Cs2NaBiF6 in Fm-3m was studied in ML-r2SCAN+rVV10, averaged at 300 K, where its mean hole mass equals 4.7 mₑ.